a-Ga19O81 by ML-HSE06 (remark: a learned potential made the glass) => estimated band gap Eg excluding band-tail states 4.30 eV
amorphous 67SrO·23SiO2·10TiO2 by ML-r²SCAN (remark: a learned potential made the glass) => estimated bandgap with tail states 3.55 eV